Estimated by a model fitted to DFT

silicon(111) [Fd-3m]/lithium fluoride (100) [Fm-3m]
functional: ML-predicted r2SCAN+rVV10
work of separation: 0.41 J/m²

dimolybdenum carbide (010) [Pbcn]/niobium(111) [Im-3m]
functional: ML-predicted r2SCAN+rVV10
work of separation: 5.38 J/m²